Sr0.5Pb0.5Zr0.75Ti0.25O3/LaAl0.25Sc0.75O3 on LaGa0.5Y0.5O3(001) | an ML model of a dielectric-dependent hybrid + SOC (remark: this method failed a lab check) | valence band discontinuity ΔE_v (positive if higher in Sr₀.₅Pb₀.₅Zr₀.₇₅Ti₀.₂₅O₃) 0.82 eV
NaSbO₃/Y₀.₅La₀.₅ScO₃ interface, strained to Ba₀.₅Pb₀.₅ZrO₃ (001) | an ML model of a dielectric-dependent hybrid + SOC (remark: this method failed a lab check) | valence band discontinuity ΔE_v (positive if higher in NaSbO₃) -0.28 eV
SrTiO₃/LaIn₀.₅Al₀.₅O₃ interface, strained to CaTiO₃ (001) | an ML model of a dielectric-dependent hybrid + SOC (remark: this method failed a lab check) | valence band discontinuity ΔE_v (positive if higher in SrTiO₃) 0.32 eV
β-Al0.25In0.25Ga1.5O3/β-Al1.5In0.5O3 on β-In0.25Ga1.75O3(010) | an ML model of a dielectric-dependent hybrid + SOC (remark: this method failed a lab check) | valence band discontinuity ΔE_v (positive if higher in β-Al₀.₂₅In₀.₂₅Ga₁.₅O₃) 0.25 eV
BaTi₀.₇₅Zr₀.₂₅O₃/Pb₀.₅Sr₀.₅SnO₃ interface, strained to NaNbO₃ (001) | an ML model of a dielectric-dependent hybrid + SOC (remark: this method failed a lab check) | valence band discontinuity ΔE_v (positive if higher in BaZr₀.₂₅Ti₀.₇₅O₃) -0.63 eV
β-Ga₁.₂₅Al₀.₇₅O₃/β-Al₁.₅In₀.₂₅Ga₀.₂₅O₃ interface, strained to β-AlGaO₃ (010) | an ML model of a dielectric-dependent hybrid + SOC (remark: this method failed a lab check) | valence band discontinuity ΔE_v (positive if higher in β-Al₀.₇₅Ga₁.₂₅O₃) 0.21 eV
AgNbO3/Ba0.5Pb0.5Hf0.25Ge0.75O3 on La0.5Y0.5Al0.5Lu0.5O3(001) | an ML model of a dielectric-dependent hybrid + SOC (remark: this method failed a lab check) | valence band discontinuity ΔE_v (positive if higher in AgNbO₃) 0.33 eV
SrHfO₃/Pb₀.₅Ba₀.₅HfO₃ interface, strained to SrTiO₃ (001) | an ML model of a dielectric-dependent hybrid + SOC (remark: this method failed a lab check) | valence band discontinuity ΔE_v (positive if higher in SrHfO₃) -0.93 eV
PbTi₀.₇₅Zr₀.₂₅O₃/Na₀.₅K₀.₅TaO₃ interface, strained to SrZrO₃ (001) | an ML model of a dielectric-dependent hybrid + SOC (remark: this method failed a lab check) | valence band discontinuity ΔE_v (positive if higher in PbZr₀.₂₅Ti₀.₇₅O₃) 0.81 eV
β-Al0.5In0.25Ga1.25O3/β-Al0.75In0.25GaO3 on β-Ga2O3(010) | an ML model of a dielectric-dependent hybrid + SOC (remark: this method failed a lab check) | valence band discontinuity ΔE_v (positive if higher in β-Al₀.₅In₀.₂₅Ga₁.₂₅O₃) 0.08 eV
BaGe₀.₅Sn₀.₅O₃/Pb₀.₅Ba₀.₅SnO₃ interface, strained to SrTiO₃ (001) | an ML model of a dielectric-dependent hybrid + SOC (remark: this method failed a lab check) | valence band discontinuity ΔE_v (positive if higher in BaSn₀.₅Ge₀.₅O₃) -0.36 eV
PbSn₀.₇₅Zr₀.₂₅O₃/YInO₃ interface, strained to BaHf₀.₇₅Ti₀.₂₅O₃ (001) | an ML model of a dielectric-dependent hybrid + SOC (remark: this method failed a lab check) | valence band discontinuity ΔE_v (positive if higher in PbZr₀.₂₅Sn₀.₇₅O₃) 0.47 eV